Machine-learning estimates, not calculations

* diamond cubic Si, phosphorus substitutional adjacent to an iodine substitutional (P<sub>Si</sub>–I<sub>Si</sub>): ML-estimated HSE06 complex binding energy (I<sub>Si</sub> (q = 0) + P<sub>Si</sub> (q = +1) ⇌ (I<sub>Si</sub>–P<sub>Si</sub>) (q = +1), isolated defects minus complex) 0.86 eV
* HfSiO4 (space group I41/amd), Mo on Hf's site next to interstitial O: ML-predicted HSE06 complex binding energy (Mo<sub>Hf</sub> (q = +2) + O<sub>i</sub> (q = 0) ⇌ (Mo<sub>Hf</sub>–O<sub>i</sub>) (q = +2), isolated defects minus complex) -0.04 eV
* α-quartz SiO2 (space group P3221), Ca on Si's site next to Cd on Si's site: ML-predicted HSE06 complex binding energy (Ca<sub>Si</sub> (q = -2) + Cd<sub>Si</sub> (q = -2) ⇌ (Ca<sub>Si</sub>–Cd<sub>Si</sub>) (q = -4), isolated defects minus complex) -2.26 eV
* C (space group Fd-3m), Sb on C's site next to Sn on C's site: ML-HSE06 complex binding energy (Sb<sub>C</sub> (q = +1) + Sn<sub>C</sub> (q = 0) + 2 e⁻ ⇌ (Sb<sub>C</sub>–Sn<sub>C</sub>) (q = -1), isolated defects minus complex) -3.05 eV
* cubic CaF<sub>2</sub>, interstitial hydrogen atom adjacent to a sulfur-for-fluorine substitution (H<sub>i</sub>–S<sub>F</sub>): surrogate HSE06 complex binding energy (neutral pair from neutral constituents, isolated defects minus complex) 4.55 eV
* sinoite (Si<sub>2</sub>N<sub>2</sub>O), interstitial hydrogen atom adjacent to a tin-for-silicon substitution (H<sub>i</sub>–Sn<sub>Si</sub>): surrogate HSE06 complex binding energy (neutral pair from neutral constituents, isolated defects minus complex) 0.92 eV
* anatase (TiO<sub>2</sub>), interstitial chromium atom adjacent to a scandium-for-titanium substitution (Cr<sub>i</sub>–Sc<sub>Ti</sub>): ML-predicted HSE06 complex binding energy (Fermi level in the middle of the gap, isolated defects minus complex) 0.48 eV
* zinc blende GaAs (space group No. 216), nitrogen-for-arsenic substitution adjacent to an aluminum-for-gallium substitution (N<sub>As</sub>–Al<sub>Ga</sub>): surrogate HSE06 complex binding energy (Al<sub>Ga</sub> (q = 0) + N<sub>As</sub> (q = 0) ⇌ (Al<sub>Ga</sub>–N<sub>As</sub>) (q = 0), isolated defects minus complex) 0.27 eV
* zinc blende BN, interstitial beryllium atom adjacent to a lanthanum-for-boron substitution (Be<sub>i</sub>–La<sub>B</sub>): ML-predicted HSE06 complex binding energy (La<sub>B</sub> (q = 0) + Be<sub>i</sub> (q = 0) ⇌ (La<sub>B</sub>–Be<sub>i</sub>) (q = 0), isolated defects minus complex) 0.98 eV
* 4H-SiC, carbon vacancy adjacent to a tin-for-silicon substitution (V<sub>C</sub>–Sn<sub>Si</sub>): estimated HSE06 complex binding energy (Sn<sub>Si</sub> (q = 0) + V<sub>C</sub> (q = 0) ⇌ (Sn<sub>Si</sub>–V<sub>C</sub>) (q = 0), isolated defects minus complex) 1.66 eV
* wurtzite ZnO (space group No. 186), interstitial chromium atom adjacent to a zirconium-for-zinc substitution (Cr<sub>i</sub>–Zr<sub>Zn</sub>): ML-estimated HSE06 complex binding energy (neutral pair from neutral constituents, isolated defects minus complex) 0.37 eV
* cuprite (Cu<sub>2</sub>O), interstitial fluorine atom adjacent to a sodium-for-copper substitution (F<sub>i</sub>–Na<sub>Cu</sub>): ML-HSE06 complex binding energy (neutral pair from neutral constituents, isolated defects minus complex) 0.65 eV
* monoclinic HfO<sub>2</sub> (space group No. 14), hafnium vacancy adjacent to a barium-for-hafnium substitution (V<sub>Hf</sub>–Ba<sub>Hf</sub>): estimated HSE06 complex binding energy (Ba<sub>Hf</sub> (q = -2) + V<sub>Hf</sub> (q = -4) ⇌ (Ba<sub>Hf</sub>–V<sub>Hf</sub>) (q = -6), isolated defects minus complex) -0.52 eV
* diamond-cubic Ge, vanadium substitutional adjacent to a boron substitutional: surrogate HSE06 complex binding energy (neutral pair from neutral constituents, isolated defects minus complex) 1.05 eV
* alpha-Al2O3 (space group R-3c), As on Al's site next to P on Al's site: ML-predicted HSE06 complex binding energy (Fermi level in the middle of the gap, isolated defects minus complex) 0.66 eV
* zinc blende ZnS, nitrogen-for-sulfur substitution adjacent to an aluminum-for-zinc substitution (N<sub>S</sub>–Al<sub>Zn</sub>): estimated HSE06 complex binding energy (Al<sub>Zn</sub> (q = +1) + N<sub>S</sub> (q = -1) ⇌ (Al<sub>Zn</sub>–N<sub>S</sub>) (q = 0), isolated defects minus complex) 1.01 eV